Estimated by a model fitted to DFT

Calculations on C2/m In2Ge2O7(010) deposited on I-42d CuAlS2(101) with estimated r2SCAN+rVV10 yield a work of separation (WoS) of 1.19 J m⁻².
With estimated r2SCAN+rVV10, we obtain for P63/mmc Ti2AlN(0001) on P-3m1 PdTe2(0001) a work of separation (WoS) of 3.02 J m⁻².
Calculations on I4/mcm Zr2Ni(211) deposited on Pm-3m ZrRu(110) with estimated r2SCAN+rVV10 yield a work of separation (WoS) of 3.97 J m⁻².
Calculations on P63/mmc Cr2AlC(10-10) deposited on F-43m InAs(110) with estimated r2SCAN+rVV10 (remark: this method failed a lab check: work of separation) yield a work of separation (WoS) of 1.2 J m⁻².
Calculations on Pm-3m HfRu(110) on R3m RbIO3(11-20) with estimated r2SCAN+rVV10 (remark: this method failed a lab check: work of separation) yield a work of separation (WoS) of 5.21 J m⁻².
Calculations on P6/mmm ScB2(0001) deposited on C2/m NbAs2(001) with estimated r2SCAN+rVV10 yield a work of separation (WoS) of 3.83 J m⁻².
Calculations on Pm-3m CuAu3(110) deposited on R-3m CuAlO2(01-12) with estimated r2SCAN+rVV10 (remark: this method failed a lab check: work of separation) yield a work of separation (WoS) of 1.08 J m⁻².
With estimated r2SCAN+rVV10, we obtain for Pm-3m TiRe(111) deposited on Pm-3m PdCu3(111) a work of separation (WoS) of 3.75 J m⁻².
Calculations on R-3m Sr2NI(10-14) deposited on P-3m1 SrMg2As2(10-11) with estimated r2SCAN+rVV10 yield a work of separation (WoS) of 0.85 J m⁻².
With estimated r2SCAN+rVV10, we obtain for P63/mmc Ti2GaN(0001) deposited on Cmcm Hf3AlN(010) a work of separation (WoS) of 4.15 J m⁻².
Calculations on C2/m CoGe(001) deposited on Pmc21 InGaN2(100) [wurtzite (11-20)] with estimated r2SCAN+rVV10 (remark: this method failed a lab check: work of separation) yield a work of separation (WoS) of 2.52 J m⁻².
Calculations on P21/m PbTi3O7(100) deposited on R-3m Sb2Te3(0001) with estimated r2SCAN+rVV10 yield a work of separation (WoS) of 0.29 J m⁻².